Formula; Space group; Functional; Remark; Result
GaSb/InAs0.625P0.375 on In0.75Al0.25As(001); -; ML-HSE06 with spin–orbit coupling; this method failed a lab check; hole barrier from the first layer into the second layer 0.8 eV
monoclinic Mn₈H₁₆CaO₉P₂; C2/c, #15; ML-r2SCAN+rVV10; -; electron effective mass m* 1.1 m_e
amorphous Ta₀.₇₇Ga₀.₁₅Si₀.₀₈O₂.₃₁; -; ML-r2SCAN with HSE06's shift; "a learned potential made the glass; this method failed a lab check"; predicted optical band gap (Tauc) 4.8 eV
PbTi₃O₇(001) (P2₁/m)/Bi₂O₂Se(101) (I4/mmm) stack; -; ML-r2SCAN+rVV10; this method failed a lab check; ideal work of separation 0.8 J m⁻²
MnTiO₃(0001) (R-3)/RbLuS₂(0001) (R-3m) stack; -; ML-r2SCAN+rVV10 with HSE06 band edges; -; hole barrier from the film into the substrate -1.3 eV
tetragonal Rb₄LuSbCl₁₂; P4/mmm, #123; ML-r2SCAN+rVV10; -; effective hole mass 2.2 m_e
CuS/Ge(110) contact; -; ML-r²SCAN; -; interface energy per unit area 0.4 J m⁻²
GaN(0001)A (P6₃mc)/Te₃SeO₈(001) (P-1) stack; -; ML-r2SCAN+rVV10; this method failed a lab check; ideal work of separation 1.5 J m⁻²
trigonal Be₄P₂Te; P3m1, #156; ML-r²SCAN; -; static k value 15
Co₃Ag/ZrO₂ interface; -; ML-r²SCAN; a learned potential made the glass; unrelaxed Wad 0.8 J m⁻²
amorphous Zn₀.₄₅Ga₀.₃₆In₀.₁₉O₁.₂₈; -; ML-r2SCAN+rVV10; a learned potential made the glass; energy of formation from the elements -1.8 eV/atom
Bi₂Ti₄O₁₁(201) (C2/c)/MgV₂O₆(001) (C2/m) stack; -; ML-r2SCAN+rVV10 with HSE06 band edges; -; hole barrier from the film into the substrate 0.5 eV
amorphous Y43Ta38Si14Ti5 oxide; -; ML-r²SCAN; a learned potential made the glass; form. energy -3.3 eV/atom
SiGe (71.875% Ge)/SiGe (59.375% Ge), strained to GaAs (110); -; ML-HSE06 with spin–orbit coupling; this method failed a lab check; hole barrier from the first layer into the second layer 0.1 eV
amorphous InHfOxNy (In:Hf = 60:40, O:N = 51:49); -; ML-r2SCAN+rVV10; a learned potential made the glass; energy of formation from the elements -1.8 eV/atom
triclinic Sc₂Ta₂CrNiN₈; P1, #1; ML-r²SCAN; -; effective hole mass 1.8 m_e